| formula | space group | method | energy at which direct absorption first reaches 10 per micrometre [eV] |
|---|---|---|---|
| monoclinic RbEu₂UBr₈ | P2/m | ML-r2SCAN+rVV10 shifted to the HSE06 gap | 3.11 |
| KUBr6 | C2/m | ML-r2SCAN+rVV10 shifted to the HSE06 gap | 3.35 |